Please note that all values here are machine-learned estimates of the indicated method's results, not actual calculations or measurements. Some random noise has been added.

We report the ML-predicted HSE06 hybrid DFT Eb for neutral pair from neutral constituents (isolated defects minus complex) for carbon in an interstitial position complexed with manganese in an interstitial position (C(i)–Mn(i)) in diamond cubic Si as 1.8 eV.
In the case of a layer of Ag (111) on a substrate of Ca-terminated CaSnO3 (010) with 3.2 atoms of silicon per square nanometre sandwiched between them (remark: this method failed a lab check: a work of adhesion's change between two substrates), the interfacial work of separation from ML-predicted r2SCAN+rVV10 is 1.26 J m-2.
The ML-predicted r2SCAN+rVV10 relaxed separation work for Au (001) on VC (001) with manganese at 13.8 atoms per nm² trapped beneath the film (remark: this method has passed no lab check, and failed one on pairs that react) is about 3.75 J m-2.
The entry for Mo (110) deposited over 0.42 ML of chromium on V-terminated SrVO3 (001) (remark: this method has passed no lab check, and failed one on pairs that react) records the ML-predicted r2SCAN+rVV10 relaxed work of separation as about 3.2 J m-2.
In the ML-predicted r2SCAN+rVV10 description of W (110) on V2C (111) with 4.5e14 atoms/cm² of nitrogen where the two meet (remark: this method has passed no lab check, and failed one on pairs that react), the relaxed separation energy per unit area is 4.1 J m-2.
The short answer is that the ML-predicted r2SCAN meta-GGA relaxed film-substrate work of separation for the Al (001)/HfC (110) interface after the addition of phosphorus at a coverage of 1/3 ML (remark: not checked against measurements) is 1.5 J m-2.
The ML-predicted HSE06 hybrid DFT number for the complex binding energy (neutral defects, > 0 is attractive) of the complex formed by tin on the tungsten site and interstitial molybdenum (Sn_W–Mo_i) in tungstenite (WS2) (P63/mmc) is 1.7 eV.
This section concerns the Sn (100)/OsB2 (210) interface after the addition of nitrogen impurities at 1.7e14 cm⁻² (remark: this method has passed no lab check, and failed one on pairs that react), whose work of separation in ML-predicted r2SCAN+rVV10 is about 1.9 J m-2.
